Calculated results with some random noise added

We ran approximate DFT-HSE06 on a defect pair of Zr replacing Hf and S replacing O in monoclinic hafnium oxide and found that its binding energy (energy released on pairing) for (S<sub>O</sub>–Zr<sub>Hf</sub>)<sup>-1</sup> from S<sub>O</sub><sup>-1</sup> + Zr<sub>Hf</sub><sup>0</sup> is 0.39 eV. We ran approximate DFT-HSE06 on Mn<sub>i</sub> migration in boron nitride (BN) (space group No. 216) (zinc-blende, neutral, unpaired electrons: 1) (remark: If the spin changes on the way, to 3 unpaired electrons, the barrier in r2SCAN could be as low as 1.60 eV; If the spin changes on the way, to 3 unpaired electrons, the barrier in HSE06 could be as low as 1.38 eV) and found that its migration barrier in all three dimensions is 1.71 eV. We ran approximate DFT-HSE06 on a defect pair of a H interstitial defect and Hf replacing Y in cubic yttrium oxide and found that its (+2/0) CTL above the VBM is 3.37 eV. When a defect pair of Zn replacing Ga and Ca replacing Ga in monoclinic gallium oxide is calculated with approximate DFT-HSE06 (remark: the host may rearrange around Ca_Ga–Zn_Ga(+1)), the binding energy (energy released on pairing) for (Ca<sub>Ga</sub>–Zn<sub>Ga</sub>)<sup>+1</sup> from Ca<sub>Ga</sub><sup>0</sup> + Zn<sub>Ga</sub><sup>+1</sup> is 0.15 eV. We ran approximate DFT-HSE06 on La on Zr's site next to Sr on Hf's site in HfZrO4 (space group Pc) (an ordered alloy) and found that its binding energy (energy released on pairing) for (La<sub>Zr</sub>–Sr<sub>Hf</sub>)<sup>-3</sup> from La<sub>Zr</sub><sup>-1</sup> + Sr<sub>Hf</sub><sup>-2</sup> is -0.37 eV. When Cl on C's site next to Sc on Si's site in 4H-SiC (space group P63mc) is calculated with approximate DFT-HSE06, the binding energy (energy released on pairing) for (Cl<sub>C</sub>–Sc<sub>Si</sub>)<sup>-1</sup> from Cl<sub>C</sub><sup>0</sup> + Sc<sub>Si</sub><sup>-1</sup> is 1 eV. We ran approximate DFT-HSE06 on Ga on Al's site next to interstitial H in alpha-Al2O3 (space group R-3c) and found that its binding energy (energy released on pairing) for neutral pair from neutral constituents is -0.06 eV. We ran approximate DFT-HSE06 on C on S's site next to P on S's site in 2H-MoS2 (space group P63/mmc) and found that its binding energy (energy released on pairing) for (C<sub>S</sub>–P<sub>S</sub>)<sup>-1</sup> from C<sub>S</sub><sup>0</sup> + P<sub>S</sub><sup>-1</sup> is 0.83 eV. When a defect pair of N replacing O and Ga replacing Zn in B4 zinc oxide is calculated with approximate DFT-HSE06, the binding energy (energy released on pairing) for n-type limit, E<sub>F</sub> = E<sub>c</sub> is 1.02 eV. When a defect pair of an O interstitial defect and a vacancy in diamond cubic silicon is calculated with approximate DFT-HSE06, the (+1/0) CTL above the VBM is 0.05 eV. We ran approximate DFT-HSE06 on a defect pair of a F interstitial defect and S replacing N in wurtzite gallium nitride (remark: F_i can rearrange into a lower defect) and found that its binding energy (energy released on pairing) for n-type limit, E<sub>F</sub> = E<sub>c</sub> is 0.73 eV. When B on Al's site next to Be on Al's site in wurtzite AlN (space group P63mc) is calculated with approximate DFT-HSE06, the binding energy (energy released on pairing) for (B<sub>Al</sub>–Be<sub>Al</sub>)<sup>0</sup> from B<sub>Al</sub><sup>0</sup> + Be<sub>Al</sub><sup>0</sup> is 0.52 eV. When a defect pair of a Ga vacancy defect and Sn replacing In in IGZO (InGaZnO<sub>4</sub>) (space group No. 10) (atomically ordered alloy) is calculated with approximate DFT-HSE06, the (−1/−2) CTL above the VBM is 0.86 eV.